Na2NiO6 (P21/c, No. 14); ML-hybrid DFT (HSE06); optical refractive index 1.92
aluminium vanadate (AlVO4) (C2/m, No. 12); ML-r²SCAN, of the electrons alone, at long wavelengths; optical refractive index 2.17
MgZnO2 (Pna21, No. 33); ML-hybrid DFT (HSE06); optical refractive index 1.78
RbAs(IO3)4 (C2, No. 5); ML-DFT (r2SCAN); optical refractive index 1.97
LiCu3Sn2O6 (C2/m, No. 12); ML-r²SCANh, of the electrons alone, at long wavelengths; optical refractive index 2.11
LiFeSO4 (Cmcm, No. 63); ML-hybrid DFT (HSE06); optical refractive index 1.76
CaCu2AsO4 (C2, No. 5); ML-hybrid DFT (HSE06); optical refractive index 2.11
RuVF6 (R-3, No. 148); ML-hybrid DFT (HSE06); optical refractive index 1.83